# Values estimated by a neural network for possibly hypothetical materials (not calculations)

compound, theory, interface energy [J/m²]
ScRh/Ga2AsP (001) stack, ML-r²SCAN, 0.49
Hf2Ga3/O-terminated diamond (111) stack, ML-r²SCAN, -5.56
CaBi2 on GaAs(001), ML-r²SCAN, -0.18
RhPb2/CdS (10-10) stack, ML-r²SCAN, 0.43
TiAl/Si (110) stack, ML-r²SCAN, 0.24
Er3Si5/AlGaN2 (000-1) stack, ML-r²SCAN, 0.08
NbRh/AlGaN2 (000-1) stack, ML-r²SCAN, 0.54
"ZrRu/Si (110) stack, with interfacial Al", ML-r²SCAN, 0.46